# ML estimates for possibly hypothetical materials

* tellurium dioxide (TeO2) [P212121], Se dopant on a Te site: ML-r²SCAN with HSE06 band edges (remark: further charges may be stable) transition level above valence band (0/-1) 3.16 eV
* La3CuSnSe7 [P63], Mg on Se's site: ML-HSE06 hybrid DFT (remark: further charges may be stable) transition level above valence band (0/-1) 1.71 eV
* potassium pertechnetate (KTcO4) [I41/a], vanadium dopant on a Tc site: ML-r²SCAN with HSE06 band edges (remark: further charges may be stable) transition level above valence band (0/-1) 3.59 eV
* SbTeAt [P3m1], In dopant on an At site: ML-DD-RSH-CAM (remark: further charges may be stable) transition level above valence band (0/-1) 0.42 eV
* Ca5BaTe6 [C2/m], vanadium dopant on a Ca site: ML-r²SCAN+rVV10 with HSE06 band edges (remark: further charges may be stable) transition level above valence band (0/-1) 2.04 eV
* yttrium tantalate (YTaO4) [C2/c], Co dopant on a Ta site: ML-r²SCAN with HSE06 band edges (remark: further charges may be stable) transition level above valence band (0/-1) 1.39 eV
* copper(II) hydrogen selenite (Cu(HSeO3)2) [P21/c], Zn dopant on a Cu site: ML-r²SCAN with HSE06 band edges (remark: further charges may be stable) transition level above valence band (0/-1) 2.71 eV
* Li4CN4O [P2/c], N interstitial: ML-r²SCAN with HSE06 band edges (remark: further charges may be stable) transition level above valence band (0/-1) 2.87 eV